At the ML-r²SCAN level, AlInAg2O4 [P-3m1, no. 164] shows a rate of change of the band gap with pressure of 16 meV/GPa.